Estimated by a model fitted to DFT

crystal; symmetry; case; theory; remark; result
alpha-Al2O3; R-3c; Sn on Al's site next to Zr on Al's site; surrogate HSE06; -; pairing energy ((Sn_Al–Zr_Al)^{1-} from Sn_Al^{1-} + Zr_Al^{0}, positive means attraction) 1.14 eV
monoclinic HfO2; -; vacant Hf site paired with a N-for-O substitution; ML-HSE06; shallow levels aren't counted; (1+/3+) thermodynamic transition level above the valence band edge 1.93 eV
AlN; -; Sr-for-Al substitution paired with a B-for-Al substitution; ML-HSE06; -; pairing energy ((B_Al–Sr_Al)^{2+} from B_Al^{1+} + Sr_Al^{1+}, positive means attraction) 0.69 eV
cubic CaF2; -; vacant Ca site paired with a Si-for-Ca substitution; ML-HSE06; shallow levels aren't counted; (2-/0) thermodynamic transition level above the valence band edge 7.22 eV
GaAs; -; Mn interstitial paired with a Mg-for-Ga substitution; ML-HSE06; shallow levels aren't counted; acceptor ionization energy (1-/0) 1.21 eV
zircon (ZrSiO4); -; Li-for-Zr substitution paired with a C-for-O substitution; estimated HSE06; -; pairing energy ((C_O–Li_Zr)^{0} from C_O^{3+} + Li_Zr^{3-}, positive means attraction) 4.23 eV
2H-WSe2; P63/mmc; H interstitial paired with a Se-on-W antisite; estimated HSE06; -; pairing energy (n-type limit, E_F = E_c, positive means attraction) 0.98 eV
CdTe; -; Cd-vacancy-assisted migration of Cd-site Ca, charge state -2; surrogate HSE06; -; migration barrier 1.26 eV
rutile TiO2; -; Y-for-Ti substitution paired with a Ga-for-O substitution; ML-predicted HSE06; shallow levels aren't counted; (2+/4+) thermodynamic transition level above the valence band edge 1.83 eV
tetragonal ZrO2; -; Zr-vacancy-assisted migration of Zr-site Mg, charge state -6; surrogate HSE06; -; migration barrier 2.72 eV
cubic diamond (C); -; monovacancy paired with a substitutional Cd dopant; ML-predicted HSE06; shallow levels aren't counted; acceptor ionization energy (1-/0) 1.95 eV
α-BeO; -; F-for-O substitution paired with an As-for-O substitution; ML-predicted HSE06; shallow levels aren't counted; (2+/3+) thermodynamic transition level above the valence band edge 0.82 eV